# Learned estimates of DFT results for real and hypothetical materials (not calculations)

We ran ML-r2SCAN+U on La4Mo3O12 (space group P-1) and found that its predicted gap slope with log volume is 1.19 eV.
We ran ML-DFT (r2SCAN) on YIrZn4 (space group F-43m) and found that its predicted gap slope with log volume is -0.77 eV.
When CsTlAg2I4 (space group P4/mcc) is calculated with ML-r2SCAN+rVV10, the predicted gap slope with log volume is 1.87 eV.